Estimates, from a fitted model

For each compound: ML-estimated modulus of compression [GPa]; ML-estimated volume per atom [Å³]; ML-estimated Debye characteristic temperature [kelvins]; ML-estimated total thermal conductivity [W/mK]
Na6CdCl8, 22.9 23.6 256 1.36
KAl(TiO3)2, 117 12.38 584 3.17
ZrTiFe, 125 16.96 317 12.7
YLaV2O8 (I4_1/amd, tetragonal), 115 14.12 407 6.9
Ga31Sn6, 58 20.2 220 45.3
Nd2Sn4Ir3, 125 21.5 228 9.0
Cs2BaH4, 11.9 26.7 161 1.38
Na4Ni24, 136 12.41 412 55
Cr0.08V0.92Se0.92, 85 17.07 324 4.11
S5O10N, 13.5 15.45 225 1.74
CaFePF, 83 15.18 427 4.25
SnP2Br8O3, 10.7 28.3 137 0.69
Li3LaSb2, 43.6 22.7 302 2.43
K2Ca3Eu2Pb3F26, 43.2 15.05 256 1.25
CsLaAs2Se2S4, 19.2 28.6 174 0.58
Ba7H6, 19.0 28.4 172 12.9
lanthanum chromate(V) (LaCrO4), 113 14.23 390 2.80
NF2Au, 19.6 16.45 125 1.22
Cu2FeBO5, 107 10.21 436 4.90
As8CaMn4, 72 18.55 325 2.02
Ba2In0.02Y0.98Cu3O6.85, 110 13.40 398 5.5
Eu6Ti4Ga43, 69 19.01 269 10.6
Tl3In7Ni2S14, 39.1 23.5 208 0.91
SmGaO3, 185 11.34 513 6.1
Zr5NiSb3, 118 20.7 316 10.2
Sr1.8Ba0.2CrReO6, 170 12.23 461 3.31
Ru0.45Te0.55 (P63/mmc), 93 20.7 249 7.9
Ba4Si7W2O24, 77 14.33 410 2.11
RbC3, 23.9 21.4 210 8.1
EuPt0.15Pd2.85B0.32, 133 16.84 223 16.4
Ta0.75W0.25B, 321 10.90 559 51
Rb2OsO4, 41.5 17.76 224 1.63